Estimates from a network trained on simulations for materials that may not exist (not calculations)

Formula & Space group & Case & Method & Remark & Result \\
\hline
non-crystalline zirconium hafnium silicon oxynitride (Hf/(Zr+Hf+Si) = 0.17, Si/(Zr+Hf+Si) = 0.13, N/(N+O) = 0.4) & - & - & ML-r²SCAN with HSE06's shift & a learned potential made the glass; this method failed a lab check & estimated optical band gap E$_g$ from the Tauc plot 3.34 eV \\
HfMo2 on GaAs(001) & - & - & ML-r²SCAN with HSE06 band edges & this method failed a lab check & n-type barrier height 0.51 eV \\
Cu$_2$Cr$_3$Te$_6$ & C2/m, monoclinic & - & ML-DFT-r2SCAN & - & estimated bandgap energy 0.00 eV \\
LiAlBP2 & I4/mmm & - & ML-DFT-r2SCAN & - & electrical resistivity at 300 K 21.3 μΩ cm \\
K2Ga(CO3)(PO4) & P21/m & - & ML-DFT-HSE06 & - & high-frequency dielectric constant 2.35 \\
Ba3Ag3Zn & Cmcm & - & ML-DFT-r2SCAN & - & ħω_p 2.34 eV \\
La(111) on LiNbO3(11−20) (lithium niobate structure) & - & - & ML-r²SCAN+rVV10 & this method failed a lab check & ideal work of separation 2.13 J/m² \\
Lu$_2$O & R$\bar{3}$m, rhombohedral & (0001) facet & ML-DFT-r2SCAN & - & surface energy 1.08 J/m² \\